Machine-learning estimates, not calculations

compound; functional; remark; separation work [J/m2]
titanium trialuminide (101) on a Cu₃Au (111) substrate; ML-estimated r2SCAN+rVV10; -; 3.26
Fd-3m LiGa(110) on Pnma YScO3(100); ML-estimated r2SCAN+rVV10; this method failed a lab check: work of separation; 1.06
lanthanum gallate (100) on a strontium hafnate (001) substrate; ML-estimated r2SCAN+rVV10; -; 3.08
AlTi₄N₃ (0001) on a thulium (101̄0) substrate; ML-estimated r2SCAN+rVV10; -; 3.16